Task: estimate the ML-r²SCAN+rVV10 result for Ba1 F1 S2 Sn1 in No. 129.
Answer: plasma frequency 3.24 eV

Task: estimate the ML-r2SCAN meta-GGA result for O26 Pb11 Ta5 in No. 149.
Answer: plasma frequency 1.10 eV